Output of a DFT surrogate (not first-principles results)

Crystal, Space group, Case, Theory, Remark, Result
Al4RbK3F16, No. 123, -, ML-HSE06, -, ion-clamped dielectric constant 1.9
β-Al1.5Lu0.5O3/β-Al1.25Ga0.75O3 on β-Ga2O3(001), -, -, an ML model of a dielectric-dependent hybrid+SOC, this method failed a lab check, conduction band offset ΔEc (positive if lower in β-Al1.5Lu0.5O3) -0.6 eV
a-Al0.47La0.4Ta0.13Ox, -, -, ML-r²SCAN+rVV10, a learned potential made the glass, energy of formation -3.5 eV per atom
Ti3Te2, No. 139, -, ML-r²SCAN+rVV10, -, formation enthalpy -0.6 eV per atom
B2H4WN2O5, P1, -, ML-HSE06, -, ion-clamped dielectric constant 3.1
IrSnTe, No. 4, substitutional Sb impurity at the Te site (Sb_Te), ML-HSE06, further charges may be stable, (+/0) donor level above the valence band 0.1 eV
VRh on In2AsP(001), -, -, ML-r²SCAN with HSE06 band edges, this method failed a lab check, barrier height ΦBn 0.0 eV
a-Te0.88Ge0.08Ga0.04, -, -, ML-r²SCAN+rVV10, a learned potential made the glass, E 20 GPa
a-Se0.48Ge0.31In0.21, -, -, ML-r²SCAN, a learned potential made the glass, εs 24
SrClF (strontium fluorochloride), No. 129, substitutional S impurity at the F site (S_F), ML-HSE06, further charges may be stable, (+/0) donor level above the valence band 2.7 eV
(100) Co2YSb2 surface, No. 139, -, an ML model of the study of adsorption in HSE06+D4 (starting from r²SCAN+rVV10's structures), -, adsorption energy E_ads of COOH calculated using HSE06 with the D4 dispersion correction -2.1 eV
Y2Dy3Ge, No. 164, -, ML-r²SCAN, -, G 29 GPa
In5AuSe4S4, No. 111, -, ML-r²SCAN+rVV10, -, K0 39 GPa
Ca2SrSe3, No. 164, substitutional C impurity at the Se site (C_Se), ML-r²SCAN+rVV10 with HSE06 band edges, further charges may be stable, (0/-) acceptor level above the valence band 1.7 eV
BiAl18In17P36, No. 6, -, ML-r²SCAN, -, effective mass of a hole (m*h) 0.9 m0
Rh2Mg3F12, No. 113, -, ML-r²SCAN, -, predicted band gap Eg 1.9 eV
K6Na2CdMo6O24·12H2O, R-3m, -, ML-r²SCAN+U+rVV10, -, predicted band gap Eg 4.2 eV
(103) W5Ge3 surface, No. 129, -, ML-r²SCAN, -, r²SCAN adsorption energy of H -0.9 eV
PdSn3Cs4Br8Cl4, No. 2, -, ML-HSE06, -, predicted band gap Eg 1.5 eV
GaCu2BO4, No. 82, -, ML-r²SCAN, -, predicted band gap Eg 0.2 eV
SnAg2SiS4, No. 31, "Sn vacancy migration, ion charge: 1, path: the easiest", ML-HSE06 on a learned potential's paths, -, diffusion barrier 0.9 eV
CaCu2Rh, Pnma, -, ML-r²SCAN, without LO-TO splitting, highest optical phonon frequency at Γ 269 cm-1
Fe7Ga16MnTi8, No. 59, -, ML-r²SCAN, -, predicted band gap Eg 0.0 eV
V2W10N13, Pmm2, (110) surface, ML-r²SCAN, -, workfunction 4.7 eV
a-HfZrSiOx (Hf:Zr:Si = 50:39:11), -, -, ML-r²SCAN+rVV10, a learned potential made the glass, mass density 7.2 g/cm³
VIr3 (110) [Pm-3m]/Ti3Al (0001) [P6_3/mmc] interface, -, -, ML-r²SCAN+rVV10, this method failed a lab check, separation work 5.9 J m⁻²
"In0.375Ga0.625As0.8125Sb0.1875/GaSb0.25As0.75 interface, coherently strained to (001)-oriented InP", -, -, ML-HSE06+SOC, this method failed a lab check, conduction band offset ΔEc (positive if lower in In0.375Ga0.625As0.8125Sb0.1875) 0.2 eV
Na8Cd3ZrGe4Te8Se8, Imm2, -, ML-r²SCAN+rVV10, -, K0 27 GPa
AlHfCoCu, No. 216, -, ML-r²SCAN, -, predicted band gap Eg 0.0 eV
OsPt5Pd2, No. 55, "paired Os-on-Pd and Pd-on-Os antisites, charge: 0", ML-r²SCAN, -, antisite pair formation energy (nearby sites) 0.1 eV
Ba2Sr2BiRu2O12, P-1, -, ML-r²SCAN+rVV10, -, conduction-band effective mass 5 m0
Sn5H9BBr3CuIO3, No. 9, -, ML-r²SCAN+rVV10, -, effective mass of a hole (m*h) 4 m0